Estimated by a model fitted to DFT

monoclinic hafnium oxide, nearest-neighbor Co(i)–W(Hf) pair by surrogate HSE06 (remark: shallow levels aren't counted) => transition level above valence band (-1/-2) 5.15 eV